Surrogate-model predictions for known or invented materials

Task: estimate the ML-r2SCAN result for YMn2Ga2C (P4/mmm).
Answer: second-order elastic constant C$_{12}$ 53 GPa